# Predictions of a model fitted to DFT for known or invented materials (not first-principles results)

| crystal | symmetry | theory | K0 [GPa] |
|---|---|---|---|
| tetragonal intermetallic Sc5OsZn4 | P4/mmm | ML-r2SCAN | 95 |